Formula & Theory & Remark & Valence-band offset (first layer minus the second layer) [eV] \\
\hline
Hg$_{0.3125}$Cd$_{0.6875}$Te–CdTe heterointerface on CdTe(001) & ML-HSE06 with spin–orbit coupling & this method failed a lab check & 0.17 \\